Surrogate-model predictions

With ML-HSE06, we obtain for a W_Hf-K_i pair in baddeleyite-type HfO2 (remark: shallow levels aren't counted) a transition level above valence band (0/-2) of 5.18 eV.